# Surrogate-model predictions for real and hypothetical materials

| Compound | Symmetry | Case | Method | Result |
|---|---|---|---|---|
| PdOF<sub>2</sub> | No. 4 | - | ML-r2SCAN+rVV10 shifted to the HSE06 gap | long-wavelength refractive index 2.8 |
| ScV6Sn6 | P6/mmm | - | ML-r²SCAN | bulk modulus 123 GPa |
| ordered Sr<sub>0.25</sub>Ca<sub>0.75</sub>S | No. 65 | - | ML-r²SCAN | effective hole mass for density of states calculations 1.5 mₑ |
| Cr2Ga3Mo14N6 | P2/m | - | ML-r²SCAN | density of states at the Fermi level 0.48 per eV per atom |
| NiGaSe<sub>2</sub>F | No. 129 | - | ML-r2SCAN shifted to the HSE06 gap+SOC | theoretical maximum power conversion efficiency of a 0.5 μm thick solar cell from direct absorption 17 % |
| CaCo<sub>2</sub>Sb<sub>2</sub> | No. 154 | - | ML-r²SCAN | max. longitudinal piezo voltage constant g 46 mV m/N |
| PtMn7Pd8Bi8 | Pmm2 | - | ML-r²SCAN | site magnetic moment (max.) 4 μ_B |
| HgInAlTe<sub>2</sub>Se<sub>2</sub> | No. 1 | - | ML-r2SCAN and r2SCAN+rVV10 | optical polarizability 35 Å³ per formula unit |
| SbNbO<sub>5</sub> | No. 14 | (100) surface plane | ML-r²SCAN | position of filled surface states above the valence band edge 0.46 eV |
| Cr<sub>3</sub>InC<sub>2</sub> | No. 194 | neutral vacancy on the Cr sublattice, Cr-rich | ML-r²SCAN | ΔM<sub>tot</sub> 2.0 μ_B |
| cubic CdTe(110)/rhombohedral RbTmO<sub>2</sub>(10-14) | - | - | ML-r2SCAN+rVV10 | potential step due to the interface dipole 1.6 eV |
| AgGeF<sub>5</sub> | No. 15 | - | ML-r²SCAN | electron Fröhlich parameter α<sub>e</sub> 4 |